Learned estimates of DFT results for possibly hypothetical materials

formula & space group & functional & result \\
\hline
Rh$_6$In$_2$C & Fm$\bar{3}$m, cubic & ML-r2SCAN meta-GGA & mean linear thermal expansion at 300 K 10 ppm/K \\
tetragonal SnO(001)/cubic Cs$_2$TeBr$_6$(100) interface & - & ML-r2SCAN+rVV10 with HSE06 band edges & valence offset (film less substrate) 1.5 eV \\